Rough figures, taken from calculations and perturbed at random.

The binding energy (positive if they attract) (between neutral defects) obtained with approximate HSE06 hybrid DFT for the silicon–titanium complex (Si_Hf–Ti_Hf) in hafnium oxide (HfO₂) (Pca2₁) is about 0.39 eV.
The approximate HSE06 hybrid DFT prediction for the binding energy (positive if they attract) (S_As(+1) + Sn_Ga(+1) + 2 e⁻ → S_As–Sn_Ga(0)) of the sulfur–tin complex (S_As–Sn_Ga) in gallium arsenide (GaAs) is 0.41 eV.
With approximate r2SCAN meta-GGA, the activation energy of diffusion for Si migration by the vacancy mechanism in Ag (Fm-3m, fcc, on Ag's site, paired with a vacancy of Ag) is 1.21 eV.
Within the approximate HSE06 hybrid DFT approximation, the top of the highest hop in which the guest moves for migration of the In_Ti–V_Ti pair in rutile TiO₂ (5- charge state) (remark: The guest and the vacancy have formal charges of one sign, so they may repel, and be kept together only by the definition) takes the value about 1.8 eV.
Property: valence offset (film less substrate); system: I-42d AgAlSe2(110) on Pnma LaAsTe(001); approximate r2SCAN+rVV10 with HSE06 band edges value: -0.72 eV.
For P63mc MoN(10-10) on F-43m NbFeSb(100) (remark: this method failed a lab check: a barrier's change between two metals on one substrate), approximate r2SCAN+rVV10 with HSE06 band edges gives the electron barrier as about 0.83 eV.
The approximate r2SCAN with HSE06 band edges value of the electron barrier for YGa2 on 6H-SiC(0001) (remark: this method failed its lab check) is about 1.18 eV.
